Surrogate-model predictions

surrogate r²SCAN+rVV10 run on film of orthorhombic lead(II) oxide (100) on tetragonal lithium cyanamide (101) finished: interfacial work of separation = 0.3 J/m^2
surrogate r²SCAN+rVV10 run on I41/amd Mo2N(100) on C2/m Ni3Sn4(001) finished: interfacial work of separation = 2.42 J/m^2